Neural-network predictions (not simulated directly)

ML-r²SCAN run on amorphous GeAsSe (atomic ratio Ge:As:Se = 57:19:24) (remark: a learned potential made the glass) finished: static k value = 21.3
ML-r2SCAN+rVV10 run on amorphous Hf50Ti37W13 oxide (remark: a learned potential made the glass) finished: mass density ρm = 7.04 g/cm^3
ML-r2SCAN+U run on Mg₃FeNi₄P₈O₂₈ (C2/c, No. 15), calculated at 300 K finished: lattice thermal conductivity without isotope scattering = 3.6 W/(m K)
ML-r2SCAN+rVV10 run on interface between Cu₃Au(111) and fluorite-type SrF₂(110) (remark: this method failed a lab check) finished: work of separation = 0.46 J/m2
ML-r2SCAN+rVV10 with HSE06 band edges run on ScF₃(100) with a TiO₂(100) (P4₂/mnm) overlayer finished: valence-band offset (film minus the substrate) = 2.98 eV
ML-r²SCAN run on RhGe deposited on BAs(001) finished: interfacial energy = 0.88 J/m2
ML-HSE run on BaHf₂O₅ (C2/m, No. 12), lanthanum substituting for hafnium (remark: further charges may be stable) finished: ε(0/-) − Ev = 0.76 eV
ML-r2SCAN+rVV10 with HSE06 band edges run on LaRh₂(110) contact to monoclinic Al₂O₃(100) (remark: this method failed a lab check) finished: electron Schottky barrier = 2.01 eV
ML-r²SCAN run on LaPt on amorphous HfO2 with 2 O/nm² between them (remark: a learned potential made the glass; this method failed a lab check) finished: effective work function of the metal on the dielectric = 3.50 eV
ML-r2SCAN+U run on Ca₆MnBa(BO₃)₆ (P1̄, No. 2) finished: shear modulus of elasticity = 44.0 GPa
ML-r²SCAN run on Hf₃ZrN (Pm, No. 6) finished: bulk resistivity at room temperature = 60 μΩ cm
ML-r2SCAN+rVV10 run on Cs2LiP (Cmcm) (remark: without LO-TO splitting) finished: highest Γ-point phonon frequency = 449 1/cm